# Approximate values from a learned model for real and hypothetical materials

With ML-r2SCAN+rVV10, we obtain for BiS₃Sb₈TeY₂ [P-4m2] a small-sphere absorption in water over the 700–1350 nm range of 4.18 μm²/μm³.

With ML-DFT (r2SCAN), we obtain for BCaRu₂Si₂ [P4/mmm] a daylight transmittance of a 10 nm film of 35.6 %.

Calculations on Rh4Be3 [I4/mmm] with ML-DFT (r2SCAN) yield a Debye temp. of 509 K.

With ML-DFT (r2SCAN), we obtain for CeP₂Rh₈ [C2/m] a ρλ along the most favorable axis of 13.8 ×10⁻¹⁶ Ω m².

Calculations on NiSn₆Y₂ [Amm2] with ML-DFT (r2SCAN) yield an unscreened Drude plasma frequency ħω_p of 4.11 eV.

With ML-DFT (r2SCAN), we obtain for CrPt₂Zn [I4/mmm] a plasmonic figure of merit −ε′/ε″ at 633 nm of 0.06.

Calculations on C₂NZr₆ [C2/m] with ML-DFT (r2SCAN) yield a density of states at the Fermi level of 0.61 per eV per atom.

With ML-DFT (r2SCAN), we obtain for Ag₂AuGa₃Zn₅ [P4/mmm] a maximum Drude plasma frequency of 8.55 eV.

Calculations on As substituting for Se in Pt₂Se₃Tl [P-3m1] with ML-DD-RSH-CAM (remark: further charges may be stable) yield a donor level (+/0) below Ec of 1.00 eV.

With ML-r2SCAN+rVV10, we obtain for Cmcm TiSi2(010) on C2/m NbAs2(10-1) a ΔΦ (TiSi₂ relative to NbAs₂) of -1.37 eV.

With ML-DFT (r2SCAN), we obtain for Ni3B [Cm] a C12 of 193 GPa.

Calculations on N₆Sc₅Tb [P-1] with ML-DFT (r2SCAN) yield a valence-band Fröhlich constant of 0.79.

Calculations on Al₅Sc₃ [P2/m] with ML-DFT (r2SCAN) yield a C66 of 66.6 GPa.

Calculations on C₁₂H₈CoCuN₈S₄ [C2/c] with ML-r2SCAN+rVV10 yield an estimated direct-gap volume deformation potential aV of -0.03 eV.

With ML-DFT (r2SCAN), we obtain for AlHNaP [P6₃mc] a c-axis hole mass mh,c of 4.1 mₑ.

With ML-r2SCAN+U shifted to the HSE06 gap, we obtain for FeO₇VY₂ [C2] a Vd of 17.1.